Surrogate-model predictions

estimated HSE06 predicts that a La atom occupying a Ge site next to N on the O site in quartz-type GeO2 has a binding energy with pair and constituents neutral of 1.33 eV.
surrogate HSE06 gives Li on Hf's site next to interstitial Hf in monoclinic HfO2 (remark: shallow levels aren't counted) an energy of the +1/0 transition above the valence band top of 4.19 eV.
ML-estimated HSE06 predicts that an interstitial Cr atom paired with the F_i defect at nearest-neighbour distance in silicon (remark: shallow levels aren't counted) has a location of ε(+2/0) above the valence band edge of 0.24 eV.
estimated HSE06 gives a complex of interstitial chromium and an iron interstitial in zinc-blende SiGe (F-43m) (an ordered alloy) a binding energy (positive if they attract) (Cr_i(+1) + Fe_i(+1) → Cr_i–Fe_i(+2)) of 0.26 eV.